Estimates for ideal, clean interfaces

- Ti2N(110) covered by Mo2GaC(0001): ML-estimated r2SCAN+rVV10 work of interfacial separation 4.5 J/m2
- interface between Rh(001) and Ti5Si3(10−10): ML-estimated r2SCAN+rVV10 (remark: this method has passed no lab check, and failed one on pairs that react) work of separation (WoS) 5.6 J/m2